formula; space group; system; functional; remark; result
orthorhombic TmAgSe2; P212121, #19; N at the Se position; ML-r²SCAN with HSE06 band edges; "further charges may be stable; 4f levels left out"; transition level above valence band (0/-1) 0.02 eV
Co4GaGe3; Cm; -; ML-r2SCAN; -; plasma frequency 3.28 eV